{"compound": "(PO2)8Sb7(VF6)F42", "space_group": "Immm, #71", "method": "ML-optB86b-vdW", "formation energy [eV per atom]": -2.42}
{"compound": "Zr", "space_group": "P63/mmc, #194", "system": "titanium dissolved at low concentration", "method": "ML-r²SCAN", "impurity solution energy relative to its pure element [eV]": 0.26}
{"compound": "Ca8CdZn3Te12", "space_group": "C2/m, #12", "method": "ML-DD-r2SCANH with spin-orbit coupling", "estimated VBM–CBM gap [eV]": 2.06}
{"compound": "Sr4ZnSi3", "space_group": "Amm2, #38", "method": "ML-r²SCAN", "plasma energy [eV]": 1.80}
{"compound": "InPb/a-ZrO2", "method": "ML-r²SCAN", "remark": "a learned potential made the glass", "unrelaxed interfacial separation energy per unit area [J/m^2]": 0.30}
{"compound": "Rb4CdPu3O12", "space_group": "Im-3m, #229", "method": "ML-r²SCAN", "effective mass of electrons [mₑ]": 2.9}
{"compound": "Tl2PoAs4Se6S2 (011) surface", "space_group": "P-1, #2", "method": "ML-r2SCAN+rVV10", "VBM depth below vacuum [eV]": 5.39}
{"compound": "LiAl2AsS2", "space_group": "I-4m2, #119", "method": "ML-r2SCAN+rVV10", "bulk elastic modulus [GPa]": 59}
{"compound": "Nb5Te4 on top of Si (100)", "method": "ML-r²SCAN", "interface energy E_int [J/m^2]": 0.82}
{"compound": "YSc3Sb4", "space_group": "Cmmm, #65", "method": "ML-r²SCAN", "ρ(300 K) [μΩ·cm]": 21.1}
{"compound": "Hf5Ge3 on top of GaN (0001)", "method": "ML-r²SCAN", "interface energy E_int [J/m^2]": 0.60}
{"compound": "LaPb3 on top of ZnO (10-10)", "method": "ML-r2SCAN with HSE06 band edges", "remark": "this method failed a lab check", "n-type Schottky barrier height [eV]": -0.27}